ML-r2SCAN+rVV10 predicts that Li(110) on MgO(110) (rock salt structure) (remark: this method failed a lab check) has a work of separation of 1.83 J m⁻².